{"formula": "Hf7AlGa2Bi2C4", "sg": "P-6m2", "xc": "ML-r2SCAN meta-GGA", "reflectance at 550 nm [%]": 50}
{"formula": "ZnAgH6Pt6", "sg": "C2/m, monoclinic", "xc": "ML-r2SCAN meta-GGA", "reflectance at 550 nm [%]": 52}
{"formula": "Pd5Co", "sg": "P4/mmm, tetragonal", "xc": "ML-r2SCAN meta-GGA", "reflectance at 550 nm [%]": 69}
{"formula": "Pd5Mg2S", "sg": "Pbam, orthorhombic", "xc": "ML-r2SCAN meta-GGA", "reflectance at 550 nm [%]": 55}
{"formula": "Mo2Rh6Ni", "sg": "C2/m", "xc": "ML-r2SCAN meta-GGA", "reflectance at 550 nm [%]": 72}
{"formula": "PtCu5Pd4", "sg": "Pc, monoclinic", "xc": "ML-r2SCAN meta-GGA", "reflectance at 550 nm [%]": 61}
{"formula": "GaCuIrCa", "sg": "Amm2, orthorhombic", "xc": "ML-r2SCAN meta-GGA", "reflectance at 550 nm [%]": 56}
{"formula": "La5Ru2Sb", "sg": "I4/mcm", "xc": "ML-r2SCAN meta-GGA", "reflectance at 550 nm [%]": 53}
{"formula": "LaHg3", "sg": "P42/mnm", "xc": "ML-r2SCAN meta-GGA", "reflectance at 550 nm [%]": 59}
{"formula": "SnV2C", "sg": "P63/mmc, hexagonal", "xc": "ML-r2SCAN meta-GGA", "reflectance at 550 nm [%]": 47}
{"formula": "Mn2Ag3In", "sg": "Cmmm", "xc": "ML-r2SCAN meta-GGA", "reflectance at 550 nm [%]": 57}
{"formula": "Al3C", "sg": "Pm", "xc": "ML-r2SCAN meta-GGA", "reflectance at 550 nm [%]": 54}
{"formula": "Mg4Ni2Sn2OsRu", "sg": "P1", "xc": "ML-r2SCAN meta-GGA", "reflectance at 550 nm [%]": 50}
{"formula": "SrCa5", "sg": "Cm", "xc": "ML-r2SCAN meta-GGA", "reflectance at 550 nm [%]": 75}
{"formula": "Zn3LiPt4Ba2", "sg": "P-4m2, tetragonal", "xc": "ML-r2SCAN meta-GGA", "reflectance at 550 nm [%]": 49}
{"formula": "Re10YLa", "sg": "Cmmm, orthorhombic", "xc": "ML-r2SCAN meta-GGA", "reflectance at 550 nm [%]": 59}